Task: estimate the ML-hybrid DFT (HSE06) result for hexagonal K8RbIn9Cl18 in No. 194.
Answer: estimated band gap 3.40 eV

Task: estimate the ML-G0W0 with spin-orbit coupling result for Mg9Zn11Se16S4 in I-4.
Answer: estimated band gap 3.54 eV

Task: estimate the ML-hybrid DFT (HSE06) result for orthorhombic RbGaCOF6 in No. 46.
Answer: estimated band gap 7.56 eV

Task: estimate the ML-HSE06 with spin-orbit coupling result for CsNa2Zn2Sn2P15 in I-42d.
Answer: estimated band gap 2.02 eV

Q: What does ML-hybrid DFT (HSE06) give for triclinic RuPtSb4 in No. 2?
A: The estimated band gap is 0.00 eV.

Task: estimate the ML-hybrid DFT (HSE06) result for monoclinic OsSbO5 in No. 14.
Answer: estimated band gap 1.78 eV

Q: What does ML-hybrid DFT (HSE06) give for W4B7N7S8 in P-1?
A: The estimated band gap is 1.74 eV.

Q: What does ML-hybrid DFT (HSE06) give for triclinic SrSc22TcSe24S24 in No. 1?
A: The estimated band gap is 1.60 eV.